README: all listed values are machine-learned estimates of what the stated method would give and should not be cited as calculations or measurements. Some random noise has been added.

Checked the ML-HSE06 hybrid DFT complex binding energy for neutral pair from neutral constituents (energy cost of separating the pair) for the Cl–Na complex (Cl_i–Na_i) in rutile SnO2 (P42/mnm, #136) and got 1.8 eV.
Applied to the Fe interstitial sitting between the YSi film and the SiGe(001) surface (remark: an idealized interface), ML-r2SCAN meta-GGA gives the segregation energy per dopant atom as -3.08 eV.
We report the ML-HSE06 hybrid DFT E_bind (positive means attraction) for neutral pair from neutral constituents for Au on Ge's site next to interstitial Mn in zinc-blende SiGe (F-43m, an ordered alloy) as about 2.01 eV.
For the interface segregation energy (lowest-energy interface site minus semiconductor bulk site) of an interstitial Ti atom at the SiGe(001) face beneath a layer of a-ScTaO4 (remark: an idealized interface; a learned potential made the glass), ML-r2SCAN meta-GGA yields about -4.2 eV.
Modelling W(110) on ZrO2(110) (polar orthorhombic hafnia type) with O at an areal density of 5.4 nm^-2 trapped beneath the film (remark: not checked against measurements) with ML-r2SCAN meta-GGA, one finds that the work of separation is 1.32 J/m2.
Evaluating the work of separation after relaxation for the Tl(0001)-on-delafossite-type PtCoO2(11-20) interface carrying 10.4 atoms of Ti per square nanometre (remark: not checked against measurements) with ML-r2SCAN meta-GGA gives about 1.6 J/m2.
